Calculated results with some random noise added

Q: What does approximate DFT-HSE06 give for the O-H pair (O_{N}–H_{i}) in wurtzite AlN in P6_3mc?
A: The E_b (energy cost of separating the pair) for (O_{N}-H_{i})⁰ from O_{N}⁺¹ + H_{i}⁻¹ is 0.74 eV.

Task: estimate the approximate DFT-HSE06 result for Ca on La's site next to Mg on Al's site in rhombohedral LaAlO3 in R-3c.
Answer: E_b (energy cost of separating the pair) for (Ca_{La}-Mg_{Al})⁻² from Ca_{La}⁻¹ + Mg_{Al}⁻¹ -0.27 eV

Task: estimate the approximate DFT-HSE06 result for diffusion of B-site In via B vacancies in BN in F-43m (zinc-blende, q = -3).
Answer: E_m (3D) 3.5 eV

Task: estimate the approximate DFT-HSE06 result for Al on Zr's site next to N on O's site in monoclinic ZrO2 in P21/c (remark: the host may rearrange around Al_Zr–N_O(0)).
Answer: E_b (energy cost of separating the pair) for (Al_{Zr}-N_{O})⁰ from Al_{Zr}⁻¹ + N_{O}⁺¹ 1.34 eV

Task: estimate the approximate DFT-HSE06 result for the Ti-vacancy pair (Ti_{Mg}–v_{Mg}) in periclase (MgO).
Answer: transition level ε(+2/+1) measured down from the CBM 6.27 eV

Task: estimate the approximate DFT-HSE06 result for the S-vacancy pair (S_{Ge}–v_{Ge}) in diamond-cubic Ge in Fd-3m.
Answer: E_b (energy cost of separating the pair) for (S_{Ge}-v_{Ge})⁺¹ from S_{Ge}⁺² + v_{Ge}⁻¹ 2.1 eV

Task: estimate the approximate DFT-HSE06 result for Al on Si's site next to interstitial Fe in diamond cubic Si in Fd-3m.
Answer: transition level ε(+1/0) measured down from the CBM 0.78 eV

Task: estimate the approximate DFT-HSE06 result for the Hf-Hf pair (Hf_{Al}–Hf_{Al}) in α-Al2O3 (remark: some electrons of Hf_Al–Hf_Al(-3) may be the host's own; some electrons of Hf_Al(-2) may be the host's own).
Answer: E_b (energy cost of separating the pair) for (Hf_{Al}-Hf_{Al})⁻³ from Hf_{Al}⁻² + Hf_{Al}⁻¹ 1.7 eV

Q: What does approximate DFT-HSE06 give for the Mg-vacancy pair (Mg_{Si}–v_{C}) in 4H-SiC in P6_3mc?
A: The transition level ε(+1/0) measured from the VBM is 0.43 eV.

Q: What does approximate DFT-HSE06 give for the P-H pair (P_{Si}–H_{i}) in zincblende SiGe in F-43m (modeled as an ordered alloy) (remark: P_Si–H_i(+2) can rearrange into a lower defect; P_Si(+1) can rearrange into a lower defect)?
A: The E_b (energy cost of separating the pair) for (P_{Si}-H_{i})⁺² from P_{Si}⁺¹ + H_{i}⁺¹ is 0.07 eV.

Q: What does approximate DFT-HSE06 give for the Mg-Si pair (Mg_{Hf}–Si_{Hf}) in m-HfO2 (remark: some electrons of Mg_Hf–Si_Hf(-3) may be the host's own; some electrons of Mg_Hf–Si_Hf(-4) may be the host's own; Mg_Hf–Si_Hf(-4) may not be converged)?
A: The transition level ε(-3/-4) measured from the VBM is 5.11 eV.

Q: What does approximate DFT-HSE06 give for the Cl-vacancy pair (Cl_{Se}–v_{Se}) in 2H-WSe2 in P6_3/mmc?
A: The E_b (energy cost of separating the pair) for (Cl_{Se}-v_{Se})⁺¹ from Cl_{Se}⁺¹ + v_{Se}⁰ is -0.05 eV.

Q: What does approximate DFT-HSE06 give for C on Si's site next to a vacancy of N in beta-Si3N4 in P63/m (remark: C_Si–v_N can rearrange into a lower defect)?
A: The E_b (energy cost of separating the pair) for (C_{Si}-v_{N})⁰ from C_{Si}⁰ + v_{N}⁰ is 2.88 eV.

Q: What does approximate DFT-HSE06 give for the vacancy-H pair (v_{O}–H_{i}) in β-Ga2O3 in C2/m?
A: The E_b (energy cost of separating the pair) for (v_{O}-H_{i})⁺³ from v_{O}⁺² + H_{i}⁺¹ is -0.53 eV.

Task: estimate the approximate DFT-HSE06 result for the Zn-vacancy pair (Zn_{In}–v_{In}) in bixbyite In2O3 in Ia-3 (remark: the host may rearrange around Zn_In–v_In(0)).
Answer: E_b (energy cost of separating the pair) for neutral defects 1.24 eV

Q: What does approximate DFT-HSE06 give for C on Ga's site next to a vacancy of Ga in wurtzite GaN in P63mc?
A: The transition level ε(-1/-2) measured from the VBM is 2.04 eV.

Q: What does approximate DFT-HSE06 give for the Ag-In pair (Ag_{Cd}–In_{Cd}) in zincblende CdTe in F-43m?
A: The E_b (energy cost of separating the pair) for E_F at midgap is 0.31 eV.

Task: estimate the approximate DFT-HSE06 result for the N-Sc pair (N_{O}–Sc_{Hf}) in HfZrO4 in Pc (modeled as an ordered alloy).
Answer: E_b (energy cost of separating the pair) for neutral defects 1.84 eV

Task: estimate the approximate DFT-r2SCAN result for K migration by the interstitial mechanism in ZrSiO4 in I41/amd (zircon-type, charge +1).
Answer: migration barrier along [0 0 1] 0.11 eV

Task: estimate the approximate DFT-HSE06 result for the As-Si pair (As_{Ga}–Si_{Ga}) in zincblende GaAs in F-43m.
Answer: transition level ε(+2/+1) measured from the VBM 0.43 eV

Q: What does approximate DFT-HSE06 give for Cu migration by the interstitial mechanism in WS2 in P63/mmc (bulk 2H, charge +1)?
A: The migration barrier in the (0 0 1) plane is 0.72 eV.

Task: estimate the approximate DFT-r2SCAN result for diffusion of Zn-site Si via Zn vacancies in ZnTe in F-43m (zinc-blende, q = 0).
Answer: E_m (3D) 2.2 eV

Task: estimate the approximate DFT-r2SCAN result for W hopping between interstitial positions in Sc2O3 in Ia-3 (bixbyite, q = +6) (remark: r2SCAN's barrier changed by -1.05 eV from the smaller supercell to the larger, so it may not be converged in the cell's size; In r2SCAN a form with the displaced host atom further from the guest, or the host further rearranged, lies up to 1.3 eV below the lowest compact form).
Answer: E_m (3D) 2.47 eV

Q: What does approximate DFT-HSE06 give for the Mg-vacancy pair (Mg_{Si}–v_{O}) in α-quartz SiO2 in P3_221?
A: The transition level ε(+1/0) measured from the VBM is 0.88 eV.

Q: What does approximate DFT-HSE06 give for the Sc-vacancy pair (Sc_{Ti}–v_{O}) in tetragonal SrTiO3 in I4/mcm (remark: sensitive to the host's soft mode; the perfect host can distort, which the reference lacks)?
A: The E_b (energy cost of separating the pair) for neutral defects is 3.26 eV.

Q: What does approximate DFT-r2SCAN give for diffusion of Y-site Si via Y vacancies in Y2O3 in Ia-3 (bixbyite, q = -2)?
A: The E_m (3D) is 2.72 eV.

Q: What does approximate DFT-HSE06 give for the Al-La pair (Al_{Si}–La_{Hf}) in HfSiO4 in I4_1/amd (remark: Al_Si–La_Hf can rearrange into a lower defect)?
A: The E_b (energy cost of separating the pair) for (Al_{Si}-La_{Hf})⁺¹ from Al_{Si}⁰ + La_{Hf}⁺¹ is -0.33 eV.